Surrogate-model predictions

ThCl4(001) (I41/amd)/CdS(110) (F-43m); surrogate r2SCAN+rVV10; work of separation 0.25 J/m²